Approximate values from a learned model for real and hypothetical materials

ML-r2SCAN meta-GGA predicts that the (100) surface of Mg15Ta6MnSn3W3 [Pnma] has a surface energy of 1.06 J m-2.
ML-r2SCAN meta-GGA gives a neutral ruthenium vacancy in Ru₃In₇ [No. 229] (ruthenium-rich environment) a ΔEf of 0.42 eV.
ML-r2SCAN meta-GGA predicts that the dilute limit of Zn doping in fcc Pd has a solution enthalpy referenced to the pure solute element of -1.49 eV.
ML-r2SCAN+rVV10 with HSE06 band edges gives ML indium monoselenide in contact with silver(110) (remark: this method failed a lab check) an electron barrier height of 0.10 eV.